| Compound | Symmetry | Case | Method | Result |
|---|---|---|---|---|
| MnRh2O4(111) surface | Fd-3m, No. 227 | - | ML-RPBE | adsorption energy of H by RPBE -0.45 eV |
| ScFe2NiC | P4/mmm | (111) surface | ML-BEEF-vdW, on RPBE's structures | adsorption energy of H by BEEF-vdW -0.75 eV |
| ZnGa4(01-18) surface | R-3m, No. 166 | - | an ML model of the study of adsorption in HSE06+D4 (starting from r²SCAN's structures) | adsorption energy of OH by HSE06+D4 -0.13 eV |
| Ca2Ru5B4(131) surface | Fmmm, No. 69 | - | an ML model of the study of adsorption in HSE06 (starting from r²SCAN's structures) | adsorption energy of OH by HSE06 -1.59 eV |
| Ba2NiGa | F-43m | (111) surface | an ML model of the study of adsorption in HSE06+D4 (starting from r²SCAN's structures) | adsorption energy of S by HSE06+D4 -3.01 eV |
| Pr2MgGe2(211) surface | P4/mbm, No. 127 | - | ML-RPBE | adsorption energy of HCOO by RPBE -3.10 eV |
| Ag6Ru8Pt9Rh3Au2 | Cm | (111) surface | ML-DFT (r2SCAN) | adsorption energy of F by r2SCAN -0.49 eV |
| Pd2V5P2N6(11-20) surface | P3m1, No. 156 | - | an ML model of the study of adsorption in HSE06 (starting from r²SCAN's structures) | adsorption energy of CH3 by HSE06 -0.22 eV |
| HfRhIn(10-10) surface | P-62m, No. 189 | - | ML-RPBE | adsorption energy of O by RPBE -1.94 eV |
| Ti2FeNi | P4/mmm | (110) surface | an ML model of the study of adsorption in HSE06+D4 (starting from r²SCAN's structures) | adsorption energy of H by HSE06+D4 -1.11 eV |
| ScPt9In4(0001) surface | P63/mmc, No. 194 | - | an ML model of the study of adsorption in HSE06 (starting from r²SCAN's structures) | adsorption energy of S by HSE06 -1.25 eV |
| ScMn2VO4(211) surface | Pm-3m, No. 221 | - | ML-RPBE | adsorption energy of O by RPBE -1.49 eV |
| PtZnHf(111) surface | F-43m, No. 216 | - | ML-DFT (r2SCAN) | adsorption energy of N by r2SCAN -1.51 eV |
| V6IrSn(211) surface | Pm-3, No. 200 | - | ML-RPBE | adsorption energy of CO by RPBE -2.38 eV |
| Co4Ni2Ir3(11-1) surface | C2/m, No. 12 | - | ML-DFT (r2SCAN) | adsorption energy of Cl by r2SCAN -1.53 eV |
| RuNi3(110) surface | Fm-3m, No. 225 | - | ML-DFT (r2SCAN) | adsorption energy of OH by r2SCAN -0.60 eV |
| ScInSn(110) surface | I41/amd, No. 141 | - | ML-RPBE | adsorption energy of H by RPBE -0.13 eV |
| C15H18NOP(11-1) surface | C2, No. 5 | - | an ML model of the study of adsorption in HSE06 (starting from r²SCAN's structures) | adsorption energy of F by HSE06 0.79 eV |
| SrY2PtO6 | P21/c | (100) surface | ML-RPBE | adsorption energy of CO by RPBE -0.83 eV |
| S2O5(110) surface | I-4, No. 82 | - | an ML model of the study of adsorption in HSE06 (starting from r²SCAN's structures) | adsorption energy of H by HSE06 0.48 eV |
| SnTa2TeO10 | P1 | (11-1) surface | ML-DFT (r2SCAN) | adsorption energy of H by r2SCAN -1.66 eV |
| ThSi | Pnma | (210) surface | ML-RPBE | adsorption energy of CH3 by RPBE 0.41 eV |
| Nb4AlB(332) surface | P4/mcc, No. 124 | - | ML-RPBE | adsorption energy of O by RPBE -2.35 eV |
| Pd7InS2(301) surface | I4/mmm, No. 139 | - | ML-RPBE | adsorption energy of H by RPBE -0.34 eV |
| Ni12AlAs3(101) surface | P4/mmm, No. 123 | - | ML-DFT (r2SCAN) | adsorption energy of H by r2SCAN -0.94 eV |
| BaAg2SiS4(010) surface | I222, No. 23 | - | an ML model of the study of adsorption in HSE06 (starting from r²SCAN+rVV10's structures) | adsorption energy of S by HSE06 0.72 eV |
| Mg5Rh2Pd(100) surface | I4/mmm, No. 139 | - | an ML model of the study of adsorption in HSE06+D4 (starting from r²SCAN's structures) | adsorption energy of Cl by HSE06+D4 -2.34 eV |
| Nb3Cr | P-6m2 | (0001) surface | an ML model of the study of adsorption in HSE06+D4 (starting from r²SCAN's structures) | adsorption energy of F by HSE06+D4 -2.25 eV |
| ZnPt2As2(103) surface | I4/mmm, No. 139 | - | an ML model of the study of adsorption in HSE06+D4 (starting from r²SCAN+rVV10's structures) | adsorption energy of O by HSE06+D4 0.88 eV |
| Ag2InSbO6(011) surface | Imma, No. 74 | - | ML-RPBE | adsorption energy of O by RPBE 2.93 eV |
| TiSiNiGePt2 | P4/nmm | (001) surface | ML-RPBE | adsorption energy of N by RPBE 0.83 eV |
| Ba6Ca2Al3In9Ge4 | C2/m | (51-1) surface | an ML model of the study of adsorption in HSE06+D4 (starting from r²SCAN's structures) | adsorption energy of N by HSE06+D4 -0.63 eV |